Estimates, from a fitted model

Columns: ML-estimated ΔH_f [eV/atom]; ML-estimated average volume per atom [Å³]; ML-estimated thermal conductivity [W/m·K]; ML-estimated Youngs modulus [GPa]; ML-estimated H_V [gigapascals]
SrPdF6 | -2.49, 13.29, 1.4, 53, 2.5
BeHgS2 | -0.67, 18.80, 1.7, 90, 2.6
iron(II) selenate | -1.18, 13.06, 3.6, 80, 4.3
GaLa | -0.66, 27.9, 6.2, 79, 2.7
BO$_2$ (P4$_2$/mnm) | -1.96, 11.68, 17, 44, 6.7
NdZr | -0.06, 28.7, 12, 58, 1.0
Cu$_3$OSe$_4$ | -0.19, 18.77, 5.1, 45, 2.1
Ge$_5$H$_{14}$ | 0.17, 13.74, 5.6, 17, 1.5